| Formula | Symmetry | Functional | Result |
|---|---|---|---|
| Co1 Cr3 Fe1 | P-42m | ML-DFT (r2SCAN) | reflectance trough wavelength 494 nm |
| N1 O5 U1 | Imm2 | ML-r²SCAN+rVV10 | effective electron mass in the c direction 18.3 mₑ |